monoclinic Li₄NiSO₆ (C2, #5); ML-r2SCAN+U; electron DOS effective mass 7 m_0
monoclinic CaPdAsO₆ (Pc, #7); ML-r2SCAN+U; electron DOS effective mass 7 m_0
monoclinic Rb₂CeAcS₄ (P2/m, #10); ML-r2SCAN+rVV10; electron DOS effective mass 6 m_0
monoclinic Li₂Tl₃In₅SiS₁₃ (P2/c, #13); ML-r2SCAN+rVV10; electron DOS effective mass 1.0 m_0
monoclinic YV₂GaMoO₁₁ (Pc, #7); ML-DFT (r2SCAN); electron DOS effective mass 6 m_0
monoclinic O₂₈H₃₄P₄ (P2, #3); ML-r2SCAN+rVV10; electron DOS effective mass 0.8 m_0
orthorhombic Pr₆Y₂Te₂IrO₁₃ (Ibam, #72); ML-DFT (r2SCAN); electron DOS effective mass 6 m_0
hexagonal Na₃W₂Cl₉ (P6₃/m, #176); ML-r2SCAN+U+rVV10; electron DOS effective mass 9 m_0